# Approximate values from a learned model for possibly hypothetical materials

We ran ML-DFT (r2SCAN) on amorphous 50.9Al₂O₃–30.9Y₂O₃–18.2HfO₂ (mol%) (remark: a learned potential made the glass) and found that its low-frequency dielectric constant is 13.1.
We ran ML-DFT (r2SCAN) on amorphous Si51Y19B18Al12 oxynitride with 29% N (remark: a learned potential made the glass) and found that its low-frequency dielectric constant is 8.3.
We ran ML-DFT (r2SCAN) on amorphous Y91Sr9 oxynitride with 48% N (remark: a learned potential made the glass) and found that its low-frequency dielectric constant is 20.2.
We ran ML-DFT (r2SCAN) on amorphous 95.8SiO₂–4.2Li₂O (mol%) (remark: a learned potential made the glass) and found that its low-frequency dielectric constant is 4.17.
When a-C₃₀H₃₁Si₃₉ (mass density 2.134 g cm⁻³) is calculated with ML-DFT (r2SCAN) (remark: a learned potential made the glass), the low-frequency dielectric constant is 7.7.
We ran ML-DFT (r2SCAN) on amorphous 49.6In₂O₃–27.4Ga₂O₃–23WO₃ (mol%) (remark: a learned potential made the glass) and found that its low-frequency dielectric constant is 15.1.
We ran ML-DFT (r2SCAN) on amorphous Zn49Si30Co21 oxide (remark: a learned potential made the glass) and found that its low-frequency dielectric constant is 9.4.
When amorphous 78SiO₂–22BaO (mol%) is calculated with ML-DFT (r2SCAN) (remark: a learned potential made the glass), the low-frequency dielectric constant is 6.65.